Properties predicted by machine learning for known or invented materials (not simulated directly):

With ML-r2SCAN+rVV10, we obtain for amorphous Ag$_{12}$Mn$_{61}$Te$_{27}$ (remark: a learned potential made the glass) a formation energy of 0.0 eV/atom.
Calculations on amorphous B$_{0.68}$Ti$_{0.16}$Al$_{0.16}$O$_{1.58}$ with ML-r2SCAN with HSE06's shift (remark: a learned potential made the glass; this method failed a lab check) yield a predicted Tauc gap of 4.6 eV.
With ML-HSE06, we obtain for a carbon-on-oxygen substitution in Lu(SeO$_3$)F [P2$_1$/m, No. 11] (remark: further charges may be stable) a transition level above valence band (0/-1) of 3.7 eV.
With ML-r2SCAN+U, we obtain for MnRh$_2$O$_4$ [P2/m, No. 10] (temp. 300 K) an isotopically pure lattice thermal conductivity of 10 W/(m K).
Calculations on the (10$\bar{1}$1) Bi$_2$SnS$_4$ surface [R$\bar{3}$m, No. 166] with ML-r2SCAN+rVV10 yield an ionization energy of 5.4 eV.
Calculations on the v_Y (q = 0) defect in Y₂FeCoGe₄ [Amm2, #38] (Y-rich chemical potentials) with ML-r2SCAN yield a defect formation energy of 3.7 eV.
With ML-r2SCAN with HSE06 band edges, we obtain for Ag on AlN(10-10) (remark: this method failed a lab check) an electron barrier of 3.1 eV.
Calculations on Sr2RuAgN [P4/mmm] with ML-r2SCAN yield a predicted band gap of 0.0 eV.
Calculations on Mg4CaO5 [Cmc21] with ML-GW (G0W0 from r2SCAN) yield a predicted band gap of 6.4 eV.
With an ML model of a dielectric-dependent hybrid + SOC, we obtain for the NaSbO$_3$/KTaO$_3$ heterojunction, (001) orientation, at the in-plane lattice constant of BaZr$_{0.75}$Sn$_{0.25}$O$_3$ (remark: this method failed a lab check) an electron barrier from the first layer into the second of 1.4 eV.
Calculations on Ra$_2$BiO$_4$ [I4/mmm, No. 139] with ML-r2SCAN yield a predicted band gap of 0.0 eV.
With ML-r2SCAN, we obtain for PbScIn9Hf(BO3)12 [P3] a bulk modulus of 161 GPa.
With ML-r2SCAN+rVV10, we obtain for AgMg(110) on MoO$_3$(100) (remark: this method failed a lab check) a work of separation of 1.8 J/m².
With ML-r2SCAN with hybrid band edges, we obtain for a-La$_{0.9}$Al$_{0.1}$O$_{0.91}$N$_{0.39}$/GaN (remark: a learned potential made the glass; this method failed a lab check) an electron barrier of 0.7 eV.
Calculations on the GaAs$_{1-x}$P$_x$ (x = 0.125)/In$_x$Ga$_{1-x}$P (x = 0.875) heterojunction, (001) orientation, at the in-plane lattice constant of InP with ML-HSE06 + SOC (remark: this method failed a lab check) yield a hole barrier from the first layer into the second of 0.5 eV.
With ML-r2SCAN with hybrid band edges, we obtain for a-Nb$_{0.6}$Hf$_{0.4}$O$_{1.67}$N$_{0.42}$/InP (remark: a learned potential made the glass; this method failed a lab check) an electron barrier of 1.1 eV.